# A fitted model's guesses for possibly hypothetical materials (not first-principles results)

formula; space group; theory; remark; predicted electronic band gap [eV]
Pu2ThRb3Se6; Amm2; ML-r2SCAN+rVV10; -; 0.0
TaMn7Ni8As8; Pnma; ML-r2SCAN; -; 0.0
SrNb2CSe2; R-3m; ML-r2SCAN; -; 0.0
La2ScAl3; R-3m; ML-r2SCAN; -; 0.0
CrCuLi2F6; P2_1; ML-r2SCAN+U; -; 1.3
Ca15Nb7Tl7O44; I-42d; ML-PBEsol; -; 1.0
Li7Si16Sb7S45; Imm2; ML-r2SCAN+rVV10; -; 2.1
Zn8YSm7As8O8; Pbca; ML-r2SCAN; 4f levels left out; 1.0
WMg2MnO6; P1; ML-r2SCAN; -; 1.2
Pd3MgSr2P4; P-4m2; ML-r2SCAN; -; 0.0
Ag2ZnCoF6; Cm; ML-r2SCAN+U; -; 1.6
Ti6Hf4Se9S6; P4/nmm; ML-r2SCAN; -; 0.0
AlCl3 (aluminum chloride); C2/m; ML-r2SCAN+rVV10; -; 5.8
BaRu2HfMg2; P4/mmm; ML-PBEsol; -; 0.0
RuTlCsF6; Imm2; ML-r2SCAN; -; 0.7
Os4Re3Co4Fe9; I4mm; ML-r2SCAN; -; 0.0
Pr5C2F9; P2_1/c; ML-r2SCAN+rVV10; 4f levels left out; 2.3
Be2Mn; P6_3/mmc; ML-r2SCAN; -; 0.0
U4Sr8O3; C2; ML-r2SCAN+rVV10; -; 0.0
La3AuSn; Pnma; ML-r2SCAN; -; 0.0
IrMg4Ca; Pmma; ML-r2SCAN; -; 0.0
W19Cd6V5Ti4; P4_1; ML-r2SCAN; -; 0.0
TcAg2Zn; Fm-3m; ML-r2SCAN; -; 0.0
Ba2Si2Te5; Pna2_1; ML-r2SCAN+rVV10; -; 1.6
LiZr3Ga2N; R3; ML-r2SCAN; -; 0.0
RbSb2Cl7; P-1; ML-r2SCAN+rVV10; -; 3.7
MgIn2Se4 (magnesium indium selenide); R-3m; ML-r2SCANh; -; 1.5
Ir2La2Ge; C2/c; ML-r2SCAN; -; 0.0
SrBeSb2; Pnma; ML-r2SCAN+rVV10; -; 0.0
CuNi2Se3; P21/m; ML-r2SCAN+rVV10; -; 0.0
Cs2NaAs(CN)6; P21/c; ML-r2SCAN; -; 4.6
IrSr2Si; Pnma; ML-r2SCAN; -; 0.0